Read every value below as a machine-learned estimate of what the stated method would give, not as a calculation or measurement. Some random noise has been added.

In ML-DFT-HSE06, the binding energy (positive if they attract) (between neutral defects) associated with the Pd-P pair (Pd_Ti–P_O) in tetragonal TiSrO3 is 2.08 eV.
The entry for a nitrogen vacancy paired with the tantalum interstitial in Si<sub>2</sub>N<sub>2</sub>O (disilicon dinitride oxide) (Cmc2<sub>1</sub>, orthorhombic) records the ML-DFT-HSE06 pairing energy (energy cost of separating the pair) for neutral pair from neutral constituents as 4.0 eV.
Based on ML-DFT-HSE06, the pairing energy (neutral defects, energy cost of separating the pair) for the V_Zr–Niᵢ center in baddeleyite (O₂Zr) is estimated at 7.5 eV.
The ML-DFT-HSE06 number for the neutral complex binding energy of the 1NN complex of the hydrogen adatom with an added ruthenium atom on top of the layer in WSe2 monolayer is 1.9 eV.
For the (V_O + Ti_Sc) complex in cubic scandium oxide (Ia-3), we find the ML-DFT-HSE06 binding energy (positive if they attract) (between neutral defects) to be -0.7 eV.
The ML-DFT-HSE06 data give the pair binding energy (> 0 is attractive) for neutral pair from neutral constituents for a Ni–Te defect pair (Ni_i–Te_As) in AlAs as about 0.39 eV.
Density functional theory with ML-DFT-HSE06 puts the binding energy (positive if they attract) (between neutral defects) for a substitutional Ag impurity at the Ti site paired with Hf in an interstitial position in anatase (TiO₂) at 6.37 eV.
Property: E_bind (neutral defects, positive = bound); system: the vacancy-Ru pair (Va_Ga–Ru_i) in zinc blende GaSb (F-43m); ML-DFT-HSE06 value: about 2.75 eV.
With the ML-DFT-HSE06 functional, the association energy (neutral defects, isolated defects minus complex) for a lithium substitutional on indium complexed with a lanthanum substitutional on indium in cubic In2O3 works out to 0.5 eV.
Checked the ML-DFT-HSE06 binding energy E_b for neutral pair from neutral constituents (> 0 is attractive) for an Au interstitial defect neighboring a C interstitial defect (Au_{i}–C_{i}) in zinc-blende ZnSe (F-43m, cubic) and got 1.5 eV.
ML-DFT-HSE06 predicts the binding energy (positive if they attract) (between neutral defects) for Bi on N's site next to Ga on Si's site in beta-Si3N4 (P63/m) to be 2.25 eV.
If ML-DFT-HSE06 is used for a Mo–H defect pair (Mo<sub>i</sub>–H<sub>O</sub>) in α-quartz germanium dioxide (P3<sub>1</sub>21), the resulting association energy (neutral pair from neutral constituents, positive = bound) is about 2.4 eV.
Next is the Zn$_\text{Al}$-Co$_\text{i}$ complex in AlAs, where ML-DFT-HSE06 puts the complex binding energy for neutral pair from neutral constituents (> 0 is attractive) at 1.50 eV.
We consider the F–W complex (F(i)–W(i)) in h-BN (P63/mmc), for which the ML-DFT-HSE06 pairing energy (positive means attraction) for neutral defects is about 3.1 eV.
